Predictions of a model fitted to DFT for real and hypothetical materials (not first-principles results).

| compound | symmetry | case | functional | result |
|---|---|---|---|---|
| O7ScTi2Yb | Fd-3m | (110) surface | ML-RPBE | adsorption energy of OOH by RPBE 3.82 eV |
| Al2AuPt | P4mm | (100) surface | ML-RPBE | adsorption energy of H by RPBE -0.18 eV |
| LaSc2Ni9 | R-3m | (02-21) surface | an ML model of the study of adsorption in HSE06 (starting from r2SCAN's structures) | adsorption energy of Cl by HSE06 -2.51 eV |
| RhAg | P-3m1 | (0001) surface | ML-r2SCAN | adsorption energy of F by r2SCAN 0.20 eV |
| Al5Nb2Zr | I4/mmm | (103) surface | ML-RPBE | adsorption energy of H by RPBE -0.72 eV |
| Sc4Co2Cu4Ni7 | P1 | (-111) surface | ML-RPBE | adsorption energy of CO by RPBE -1.87 eV |
| Au2MnP3Pd7 | I-4m2 | (116) surface | ML-r2SCAN | adsorption energy of H by r2SCAN -0.41 eV |
| BaNiSr3 | I4mm | (116) surface | ML-RPBE | adsorption energy of CH3 by RPBE 0.42 eV |
| AuHgY | Pnma | (101) surface | ML-r2SCAN | adsorption energy of OH by r2SCAN -1.94 eV |
| Ca6Cu2Ga6Sc3Zn | I4/mmm | (114) surface | ML-RPBE | adsorption energy of CH3 by RPBE 0.15 eV |
| Al6ScTi | P4/mmm | (113) surface | ML-RPBE | adsorption energy of O by RPBE -1.90 eV |
| Al2CoFe | Pmc21 | (102) surface | ML-RPBE | adsorption energy of H by RPBE -0.50 eV |
| W4Ge3 | I4/mmm | (001) surface | an ML model of the study of adsorption in HSE06+D4 (starting from r2SCAN's structures) | adsorption energy of H by HSE06+D4 -0.37 eV |
| Cu4Mg3Pd4Y18 | Cm | (001) surface | ML-r2SCAN | adsorption energy of H2O by r2SCAN -1.09 eV |
| GaSiZr2 | P63/mmc | (10-10) surface | ML-r2SCAN | adsorption energy of F by r2SCAN -2.24 eV |
| Co2VMo2 | R-3m | (10-14) surface | an ML model of the study of adsorption in HSE06 (starting from r2SCAN's structures) | adsorption energy of COOH by HSE06 -2.10 eV |
| S8ScTa4 | P63/mmc | (10-12) surface | ML-RPBE | adsorption energy of CH3 by RPBE 0.20 eV |
| As4Cr4Ru | I4/m | (110) surface | ML-RPBE | adsorption energy of O by RPBE 0.19 eV |
| Ge3PtRh | I4mm | (110) surface | ML-r2SCAN | adsorption energy of CH3 by r2SCAN 0.41 eV |
| lanthanum gadolinium oxide (LaGdO3) | Pnma | (100) surface | an ML model of the study of adsorption in HSE06+D4 (starting from r2SCAN's structures) | adsorption energy of H by HSE06+D4 0.48 eV |
| RuTcZr2 | Fm-3m | (110) surface | an ML model of the study of adsorption in HSE06+D4 (starting from r2SCAN's structures) | adsorption energy of H by HSE06+D4 -1.41 eV |
| Ni3P8Ru | Pm-3m | (110) surface | an ML model of the study of adsorption in HSE06+D4 (starting from r2SCAN's structures) | adsorption energy of O by HSE06+D4 0.10 eV |
| Pb4Sr5 | Pnma | (101) surface | ML-RPBE | adsorption energy of C by RPBE 3.39 eV |
| AlCaGe3 | P4/nmm | (111) surface | ML-RPBE | adsorption energy of CO by RPBE -0.36 eV |
| B3LaN | I4/mmm | (100) surface | an ML model of the study of adsorption in HSE06+D4 (starting from r2SCAN's structures) | adsorption energy of OH by HSE06+D4 -2.03 eV |
| zinc tungsten oxide (ZnWO4) | P2/c | (010) surface | ML-RPBE | adsorption energy of S by RPBE 1.55 eV |
| La2Pt3 | Cmce | (110) surface | an ML model of the study of adsorption in HSE06 (starting from r2SCAN's structures) | adsorption energy of H by HSE06 -0.61 eV |
| AlO2Zr4 | Cmcm | (011) surface | ML-RPBE | adsorption energy of H by RPBE -1.07 eV |
| TiB2 | P6/mmm | (10-11) surface | ML-RPBE | adsorption energy of N by RPBE -1.29 eV |
| Sr5Zn7InFe | Cmmm | (131) surface | ML-RPBE | adsorption energy of O by RPBE -1.69 eV |
| MgRhSi2 | P21/m | (11-2) surface | ML-BEEF-vdW, on RPBE's structures | adsorption energy of H by BEEF-vdW -0.30 eV |
| Hf42N7O15Sc6 | Pnnm | (011) surface | ML-r2SCAN | adsorption energy of F by r2SCAN -3.04 eV |